Estimates for ideal, clean interfaces

estimated r2SCAN+rVV10 predicts that Ti₃AlC(110) (Pm-3m)/Al(111) (Fm-3m) has a work of interfacial separation of 3.59 J/m2.

estimated r2SCAN+rVV10 gives Pd(111) in contact with Si-ended V₃Si(111) (A15 type) (remark: this method has passed no lab check, and failed one on pairs that react) a work of separation (WoS) of 4.49 J/m2.

estimated r2SCAN+rVV10 predicts that ZrTe₅(010) (Cmcm)/LiPd(10-10) (P-6m2) has a work of interfacial separation of 1.36 J/m2.

estimated r2SCAN+rVV10 gives NbN(10-10) (P-6m2)/HfTe₂(0001) (P-3m1) a work of interfacial separation of 0.43 J/m2.

estimated r2SCAN+rVV10 gives BaMoO₃(110) (Pm-3m)/Ag(110) (Fm-3m) a work of interfacial separation of 1.02 J/m2.

estimated r2SCAN+rVV10 predicts that Al(111) in contact with BaO-ended BaTiO₃(001) (cubic perovskite type) (remark: this method failed a lab check: a work of adhesion's change between two substrates) has a work of separation (WoS) of 0.57 J/m2.

estimated r2SCAN+rVV10 gives Ti₂AlC(0001) (P6₃/mmc)/Re(10-11) (P6₃/mmc) a work of interfacial separation of 5.77 J/m2.

estimated r2SCAN+rVV10 gives Pb(001) in contact with ReB₂(11−20) (rhenium diboride type) (remark: this method has passed no lab check, and failed one on pairs that react) a work of separation (WoS) of 1.98 J/m2.

estimated r2SCAN+rVV10 gives Ta(110) in contact with Re-ended ReB₂(0001) (rhenium diboride type) (remark: this method has passed no lab check, and failed one on pairs that react) a work of separation (WoS) of 5.9 J/m2.

estimated r2SCAN+rVV10 gives Fd-3m ScNi2(111) on Fm-3m Pt(111) a work of interfacial separation of 5.37 J/m2.

estimated r2SCAN+rVV10 predicts that NiAl(110) (Pm-3m)/Ni₃Sn₄(20-1) (C2/m) has a work of interfacial separation of 2.43 J/m2.

estimated r2SCAN+rVV10 predicts that Pd₃B(001) (Pnma)/V₆Si₅(110) (Ibam) has a work of interfacial separation of 3.59 J/m2.

estimated r2SCAN+rVV10 predicts that Sc₂S₃(001) (Fddd)/SrO₂(001) (I4/mmm) has a work of interfacial separation of 0.69 J/m2.

estimated r2SCAN+rVV10 gives Ir₃Ge₇(110) (Im-3m)/SnF₃(110) (Fm-3m) (remark: this method failed a lab check: work of separation) a work of interfacial separation of 1.08 J/m2.

estimated r2SCAN+rVV10 predicts that Ce(001) in contact with Si₃N₄(10−10) (β-silicon nitride structure) (remark: this method failed its lab check) has a work of separation (WoS) of 2.56 J/m2.

estimated r2SCAN+rVV10 predicts that Ba₂TiSi₂O₈(100) (P4bm)/Ca₂Ge(100) (Pnma) has a work of interfacial separation of 1.01 J/m2.

estimated r2SCAN+rVV10 gives P-6m2 MoP(10-11) on Pnma MoGe2(001) a work of interfacial separation of 3.51 J/m2.

estimated r2SCAN+rVV10 gives V(110) in contact with HfO₂(110) (polar orthorhombic hafnia structure) (remark: this method failed a lab check: a work of adhesion's change between two substrates) a work of separation (WoS) of 2.58 J/m2.

estimated r2SCAN+rVV10 predicts that TaRu(110) (P4/mmm)/TiAl(101) (P4/mmm) has a work of interfacial separation of 4.22 J/m2.

estimated r2SCAN+rVV10 predicts that P-62m Pt2Ge(10-11) on P4/mmm TiAl(101) has a work of interfacial separation of 3.77 J/m2.

estimated r2SCAN+rVV10 predicts that LiTl(100) (Pm-3m)/Sn(100) (I4₁/amd) has a work of interfacial separation of 1.18 J/m2.

estimated r2SCAN+rVV10 predicts that BaMg₂Bi₂(0001) (P-3m1)/SrCaSi(001) (Pnma) has a work of interfacial separation of 1.33 J/m2.

estimated r2SCAN+rVV10 gives Pm-3m FeNi3(111) on Pm-3m ZrRh3(111) a work of interfacial separation of 4.32 J/m2.

estimated r2SCAN+rVV10 gives PtSi(101) (Pnma)/Co₂FeSi(110) (Fm-3m) a work of interfacial separation of 3.69 J/m2.

estimated r2SCAN+rVV10 predicts that Im-3m V(110) on I4/mcm Mo2B(001) has a work of interfacial separation of 5.62 J/m2.

estimated r2SCAN+rVV10 predicts that MnSb(10-10) (P6₃/mmc)/Co₂Si(001) (Pnma) has a work of interfacial separation of 2.56 J/m2.

estimated r2SCAN+rVV10 predicts that TiH₂(101) (I4/mmm)/PaIr₃(100) (Pm-3m) has a work of interfacial separation of 3.49 J/m2.

estimated r2SCAN+rVV10 predicts that TbMg(100) (Pm-3m)/Ru₅Si₃(110) (Pbam) has a work of interfacial separation of 3.92 J/m2.

estimated r2SCAN+rVV10 gives I4/mcm Mo2B(101) on P4/nmm LaOF(101) (remark: this method failed a lab check: work of separation) a work of interfacial separation of 1.48 J/m2.

estimated r2SCAN+rVV10 gives Ti₃AlN(100) (Pm-3m)/Sb₂TeSe₂(0001) (R3m) (remark: this method failed a lab check: work of separation) a work of interfacial separation of 1.56 J/m2.

estimated r2SCAN+rVV10 gives Hf(10-10) (P6₃/mmc)/Cr₅B₃(112) (I4/mcm) a work of interfacial separation of 4.99 J/m2.

estimated r2SCAN+rVV10 predicts that Pna21 MgSiN2(010) on Pnma GdAlO3(100) has a work of interfacial separation of 2.12 J/m2.